Learned estimates of DFT results for materials that may not exist:

## Bi4Mn3LaO12 in C2
ML-r2SCAN+U results
single-crystal elastic constant C66: 57.3 GPa

## Nb7InN2 in P4/mmm
ML-r2SCAN results
single-crystal elastic constant C66: 89.0 GPa

## Ba2VCa2O8 in P4bm
ML-r2SCAN+U and HSE06 results
single-crystal elastic constant C66: 40.0 GPa

## La2RhBi4 in P-4m2
ML-r2SCAN+rVV10 results
single-crystal elastic constant C66: 33.1 GPa